crystal, space group, case, theory, remark, result
CuSe4ONH7Cl, "C2/m, monoclinic", -, ML-r²SCAN and r²SCAN+rVV10, -, electronic permittivity 5.4
Y3PdGa2Al3, P-62m, -, ML-r2SCAN, -, shear modulus 66 GPa
Zn7Rh, "Immm, orthorhombic", -, ML-r2SCAN, -, shear modulus 43 GPa
"Te-Ge-S glass (44 at.% Ge and 10 at.% S, balance Te)", -, -, ML-HSE06, a learned potential made the glass, estimated gap without tail states 1.3 eV
Ba2ZnHfTe5, "Cmc2_1, orthorhombic", -, ML-r²SCAN+rVV10, without LO-TO splitting, top optical phonon 204 cm-1
Si-Y-O glass (cation ratio Si:Y = 96:4), -, -, ML-r2SCAN, a learned potential made the glass, formation energy -2.9 eV/atom
GaP/In0.5625Al0.4375As0.125P0.875 heterojunction grown on GaAs(001), -, -, ML-HSE06 + SOC, this method failed a lab check, hole barrier from the first layer into the second 0.3 eV
film of Cu(001) on rutile-type TiO2(110), -, -, ML-r²SCAN+rVV10 with HSE06 band edges, -, electron barrier 0.5 eV
SbAlSO6, "P321, trigonal", -, ML-r²SCAN+rVV10, -, shear modulus 55 GPa
Al3InSe6 glass, -, -, ML-r²SCAN+rVV10, a learned potential made the glass, density 4.2 g/cm³
bilayer Li2IF(H2O), -, -, ML-r²SCAN+rVV10, this method failed a lab check, work of separation 0.41 J/m²
iridium (Ir), "Fm-3m, cubic", dilute Sb impurity, ML-r2SCAN, -, heat of solution from its element 1.3 eV